# Machine-learning estimates for possibly hypothetical materials (not first-principles results)

RbTmSiO4 [Pnma]; ML-r2SCAN; mean κ_lat at 300 K with no phonon–isotope scattering (r2SCAN phonon BTE) 3.9 W/m-K